# Output of a DFT surrogate for possibly hypothetical materials (not first-principles results)

NiGaS2 (I-42d), Ni and Ga on each other's sites, charge: 0 by ML-r²SCAN → formation energy of a close antisite pair 0.80 eV
hexagonal PrMgSn (P63mc), Mg_Sn + Sn_Mg antisite pair, charge: 0 by ML-r²SCAN → formation energy of a close antisite pair 1.57 eV
monoclinic Tl2NiGeO6 (P21/c), Ge_Ni + Ni_Ge antisite pair, charge: 0 by ML-r2SCAN+U → formation energy of a close antisite pair 0.76 eV
monoclinic CrPt3Si4 (P21/m), Cr_Pt + Pt_Cr antisite pair, charge: 0 by ML-r²SCAN → formation energy of a close antisite pair 0.77 eV
orthorhombic Ca3Mn4Zn4 (Immm), Mn_Zn + Zn_Mn antisite pair, charge: 0 by ML-r²SCAN → formation energy of a close antisite pair 0.09 eV
CuWNO6 (P21/c), W and Cu on each other's sites, charge: 0 by ML-r²SCAN → formation energy of a close antisite pair 4.47 eV
orthorhombic CuBeGaSe3 (C2221), Ga_Cu + Cu_Ga antisite pair, charge: 0 by ML-r2SCAN+rVV10 → formation energy of a close antisite pair 1.00 eV
tetragonal Pd7ZnSb2 (I4/mmm), Sb_Pd + Pd_Sb antisite pair, charge: 0 by ML-r²SCAN → formation energy of a close antisite pair 1.90 eV